Estimates for ideal, clean interfaces

{"formula": "tetragonal La2O2Te(101) covered by hexagonal NbSi2(10-11)", "xc": "ML-predicted r²SCAN+rVV10", "remark": "this method failed a lab check: work of separation", "W_sep [J/m2]": 0.9}